Surrogate-model predictions

| Formula | Symmetry | System | Functional | Result |
|---|---|---|---|---|
| β-Si3N4 | - | +3 state of I atom at an interstitial site | ML-predicted r2SCAN | hopping barrier for long-range diffusion 0.43 eV |
| Y3Al5O12 | Ia-3d | interstitially diffusing As in the +1 charge state, garnet | ML-HSE06 | migration energy 0.95 eV |
| SnO | P4/nmm | Cu_int in the +2 charge state, tetragonal | ML-predicted r2SCAN | diffusion barrier 0.63 eV |
| SrTiO3 | - | Al_i, q = +1, tetragonal | surrogate r2SCAN | hopping barrier for long-range diffusion 1.17 eV |
| GaAs | F-43m | Cl_As bound to a nearest-neighbour As vacancy, q = -1, zinc-blende | estimated r2SCAN | migration barrier 2.76 eV |
| orthorhombic YF3 | - | Cr interstitial with charge 0 | ML-estimated r2SCAN | migration barrier 0.84 eV |
| θ-Al2O3 | - | Ta_int [0] | ML-predicted HSE06 | migration barrier 0.85 eV |
| 4H-SiC | - | Cr_Si with a neighbouring V_Si with charge -1 | estimated r2SCAN | activation energy for migration 3.46 eV |
| zinc-blende ZnTe | - | N atom at an interstitial site in the -2 charge state | ML-r2SCAN | activation energy for migration 1.16 eV |
| GeO2 | P42/mnm | Ga migration by the interstitial mechanism, rutile, charge +3 | estimated r2SCAN | migration barrier 0.31 eV |
| GaP | F-43m | nitrogen migration by the vacancy mechanism, zinc-blende, on P's site, paired with a vacancy of P, charge -2 | ML-predicted HSE06 | diffusion barrier 2.55 eV |
| C | - | -2 state of the Cr_C–V_C complex, diamond-cubic | surrogate r2SCAN | migration enthalpy 7.69 eV |
| ZnS | F-43m | Pd migration by the interstitial mechanism, zinc-blende, charge +1 | ML-predicted HSE06 | migration energy 0.36 eV |
| HfO2 | P21/c | interstitially diffusing Si with charge +2, monoclinic | surrogate r2SCAN | migration barrier 2.67 eV |
| TiO2 | - | Zr interstitial with charge +2, rutile | estimated HSE06 | migration enthalpy 1.78 eV |
| MgO | Fm-3m | vacancy-mediated C diffusion, rock-salt, on Mg's site, paired with a vacancy of Mg, charge 0 | estimated HSE06 | migration barrier 2.94 eV |